1. TlCrTeO₆ (space group P3̄1c, no. 163): ML-r2SCAN+U rigidity modulus 60 GPa